Properties predicted by machine learning (not calculations):

Calculations on In₄Pd₂Sc₅ [Pbam] with ML-DFT (r2SCAN) yield a formation energy of -0.71 eV per atom.

With ML-DFT (r2SCAN), we obtain for In₄ThPd [P6₃mc] a formation energy of -0.47 eV per atom.